Surrogate-model predictions

surrogate HSE06 gives one Be atom in place of a host Hf atom directly beside the Ag-on-Hf substitution in monoclinic HfO2 (remark: shallow levels aren't counted) a position of the -1/-2 level above the VBM of 1.65 eV.